Surrogate-model predictions

| Formula | Functional | Work of separation [J/m²] |
|---|---|---|
| orthorhombic AuSn$_{4}$(110)/tetragonal Mo$_{2}$N(001) junction | ML-r²SCAN+rVV10 | 2.14 |